Machine-learning estimates, not calculations

With estimated HSE06, we obtain for a single Nb atom replacing Hf and substitutional F on the O site on neighbouring sites in monoclinic HfO2 (P21/c) a binding energy (positive if they attract) (Fermi level at mid-gap) of -0.31 eV.

With ML-estimated HSE06, we obtain for the In_C-H_i complex in cubic diamond (C) a binding energy of the -2 complex of -1.12 eV.